Estimated by a model fitted to DFT

Compound & Symmetry & Case & Theory & Remark & Result \\
\hline
silicon & - & single Sb atom replacing Si paired with substitutional Cu on the Si site at nearest-neighbour distance & estimated HSE06 & shallow levels aren't counted & 0/-1 thermodynamic level below the CBM 0.5 eV \\
α-quartz SiO2 & - & extra H atom between lattice sites in the first coordination shell of the Ca-on-Si substitution & ML-HSE06 & shallow levels aren't counted & transition level below conduction band (-1/-3) 0.25 eV \\
4H-SiC & - & nearest-neighbor pair of interstitial hydrogen and a germanium atom occupying a silicon site & ML-predicted HSE06 & shallow levels aren't counted & +1/-1 level below the conduction band minimum 1.29 eV \\
monoclinic ZrO2 & - & W on Zr's site next to interstitial C & estimated HSE06 & shallow levels aren't counted & distance of the -3/-4 level below the conduction band 0.04 eV \\
molybdenite (MoS2) & P63/mmc & Sn_Mo substitutional defect and Be occupying one Mo site side by side & ML-predicted HSE06 & shallow levels aren't counted & distance of the -2/-3 level below the conduction band 0.1 eV \\
wurtzite GaN & - & Be at a site normally held by Ga next to one Y atom in place of a host Ga atom & ML-estimated HSE06 & shallow levels aren't counted & transition level below conduction band (0/-1) 2.63 eV \\
rutile (TiO2) & - & nearest-neighbour configuration of a single Se atom replacing O and substitutional Mg on the Ti site & ML-estimated HSE06 & shallow levels aren't counted & distance of the +4/+2 level below the conduction band 2.78 eV \\
cubic Y2O3 & Ia-3 & nearest-neighbour configuration of As on the Y sublattice and the Zn-on-Y substitution & ML-predicted HSE06 & shallow levels aren't counted & distance of the +1/-1 level below the conduction band 2.67 eV \\
cuprite Cu2O & - & Ti on Cu's site next to Ti on Cu's site & ML-HSE06 & shallow levels aren't counted & depth of the +1/0 level below the CBM 0.68 eV \\
zinc-blende GaAs & F-43m & La_Ga-Li_Ga complex & ML-HSE06 & shallow levels aren't counted & 0/-1 transition level relative to the CBM (downward) 1.13 eV \\
wurtzite BeO & P63mc & Ti substituting for Be with Fe at an interstitial site as its nearest neighbour & ML-predicted HSE06 & shallow levels aren't counted & ε(-1/-2) measured down from the conduction band edge 1.26 eV \\